ML estimates for known or invented materials

Calculations on ordered Ge₀.₃₁₂₅Si₀.₆₈₇₅ [P1] with ML-DFT (r2SCAN) yield a vibrational frequency with the highest IR intensity of 292 cm-1.
With ML-DFT (r2SCAN), we obtain for Co₄CeLa₂ [R3̄m] an absolute DOS spin polarization at E_F of 1.5 %.
With ML-DFT (r2SCAN), we obtain for Pt₄Ni₃Ru₂ [C2/m] a transport spin polarization of 5 %.
Calculations on ZnCdCa₃As₂S₂ [P2/m] with ML-r2SCAN+rVV10 yield an atomic volume of 22.6 Å³ per atom.
With ML-r2SCAN+rVV10, we obtain for RhSe2 [P3] an interband contribution to ε_2 at 2 eV of 16.5.
With ML-DFT (r2SCAN), we obtain for Cr5RuIn4 [C2/m] a ρ_0λ along the best axis of 22.6 ×10⁻¹⁶ Ω m².
With ML-r2SCAN+SOC, we obtain for La₂Ba₂O₅ [Immm] an energy separation of the spin-split conduction bands of 0.0 meV.
Calculations on VZn₂Ca [Cmcm] with ML-DFT (r2SCAN) yield a tensile modulus of 80 GPa.